crystal; symmetry; theory; net magnetization [Bohr magnetons per atom]
SrPd3Si2; Amm2; ML-r2SCAN meta-GGA; 0.000